Surrogate-model predictions for possibly hypothetical materials (not first-principles results).

S on the Li site in Li2YBiS4 (space group P2/m) was studied in ML-r²SCAN+rVV10 with HSE06 band edges (remark: further charges may be stable), where its (+/0) CTL above the VBM equals 0.87 eV.
Gd3InRuO3 (space group Cm) was studied in ML-PBEsol, where its intrinsic resistivity at 300 K equals 66 μΩ-cm.
Within ML-r²SCAN+rVV10, CuRu9RhSe2S26 (space group P6/mmm) is found to have a formation enthalpy of -0.45 eV/atom.
Within ML-HSE06, BiO(NO3) (space group Pcca) is found to have an optical dielectric constant of 4.18.
Within ML-r2SCAN, BaRaMg2Bi2F14 (space group P21/c) (remark: without LO-TO splitting) is found to have a highest optical phonon frequency at Γ of 522 cm⁻¹.
Within ML-r2SCAN, Y3ScO6 (space group R3) is found to have a direction-averaged phonon thermal conductivity of the isotopically pure crystal at 300 K from the Boltzmann transport equation with r2SCAN of 9.8 W/m-K.
PbGdF5 (space group C2/c) was studied in ML-r2SCAN, where its valence-band hole effective mass equals 4.3 m₀.
the 1T-TaS2/monolayer ZrSe3 contact was studied in ML-r²SCAN+rVV10, where its unrelaxed separation energy per unit area equals 0.32 J m⁻².
C4H12CoO9 (space group Cc) (at 300 kelvin) was studied in ML-r²SCAN+U, where its monoisotopic lattice thermal conductivity equals 1.39 W/m-K.
Pa-3 ZnSe2(100) on I41/amd YSi2(001) was studied in ML-r²SCAN+rVV10 (remark: this method failed a lab check), where its work per unit area to separate the interface into two free surfaces equals 1.16 J m⁻².
GeSiTe3 (space group R3m) was studied in ML-r2SCAN, where its intrinsic resistivity at 300 K equals 57 μΩ-cm.
Within ML-r²SCAN with HSE06 band edges, Pb on Mg's site in MgPbO2 (space group P21212) (in the growth that favours it most) (remark: further charges may be stable) is found to have a formation energy for E_F in the middle of the band gap of 0.87 eV.
Within ML-r²SCAN+rVV10, a (100)-oriented surface of S2I2 (space group Aea2) is found to have a surface energy of 0.15 J m⁻².
A (0001)-oriented surface of FeAl2Te4 (space group P-3m1) was studied in ML-r²SCAN+rVV10, where its ionization potential equals 4.14 eV.
A (111)-oriented surface of Be35NbO36 (space group P1) (from the bulk band edges) was studied in ML-r2SCAN, where its ionization potential equals 3.40 eV.
Within ML-HSE06, Sc on Au's site in AuAl2N3 (space group Cc) (remark: further charges may be stable) is found to have a (0/-) CTL above the VBM of 1.82 eV.
A (10-1)-oriented surface of HfSe2S (space group P21/m) was studied in ML-r²SCAN+rVV10, where its surface energy equals 0.29 J m⁻².
Within ML-r²SCAN+rVV10, K2SnP2 (space group Ibam) is found to have an electron band mass of 1.04 m₀.
Within ML-r2SCAN, V5Mn6Ge (space group Cmmm) is found to have a G-modulus of 79 GPa.
Within ML-r²SCAN with HSE06's shift, amorphous Sn30Zn7Te63 (remark: a learned potential made the glass; this method failed a lab check) is found to have an estimated E_g (Tauc) of 0.38 eV.
Within ML-r²SCAN+rVV10, the Nb(110) [Im-3m]/CuI(110) [F-43m] interface (remark: this method failed a lab check) is found to have a work per unit area to separate the interface into two free surfaces of 1.77 J m⁻².
Within an ML model of a dielectric-dependent hybrid+SOC, the PbZrO3/KTaO3 heterojunction (substrate: AgNbO3(001)) (remark: this method failed a lab check) is found to have a valence-band edge of PbZrO3 above that of KTaO3 of 1.10 eV.
R-3m Ge4As2Te7(0001) on Pm-3m FeCo(110) was studied in ML-r²SCAN+rVV10 (remark: this method failed a lab check), where its work per unit area to separate the interface into two free surfaces equals 1.66 J m⁻².
the PbSnxTi1−xO3 (x = 0.5)/BaxPb1−xTiO3 (x = 0.5) heterojunction (substrate: PrScO3(001)) was studied in an ML model of a dielectric-dependent hybrid+SOC (remark: this method failed a lab check), where its valence-band edge of PbSn0.5Ti0.5O3 above that of Ba0.5Pb0.5TiO3 equals -0.01 eV.
monolayer ZrS3 on PdBi2 was studied in ML-r²SCAN+rVV10, where its unrelaxed separation energy per unit area equals 0.36 J m⁻².
Within an ML model of a dielectric-dependent hybrid+SOC, the SrTiO3/AgTaO3 heterojunction (substrate: SrTiO3(001)) (remark: this method failed a lab check) is found to have a conduction-band edge of AgTaO3 above that of SrTiO3 of 0.13 eV.
A (111)-oriented surface of Be4ZrS4 (space group P-4n2) was studied in ML-r2SCAN, where its surface energy equals 0.69 J m⁻².
Within ML-r2SCAN, Cd2ZnSe3 (space group Cc) is found to have a G-modulus of 18.9 GPa.
Within ML-r2SCAN, cobalt dissolved at low concentration in Hf (space group P63/mmc) is found to have an enthalpy of solution from the pure element of 1.07 eV.
Within ML-r2SCAN, a neutral vacancy on the Eu sublattice in EuAgAs (space group P63/mmc) (Eu-rich conditions) is found to have an E_form of 2.77 eV.
Within ML-r²SCAN with HSE06 band edges, PtBi on Si(001) (remark: this method failed a lab check) is found to have a Schottky barrier to the conduction band of 0.69 eV.
Within an ML model of a learned potential, Te0.65As0.18S0.12Si0.05 glass is found to have a dens. of 5.07 g/cm3.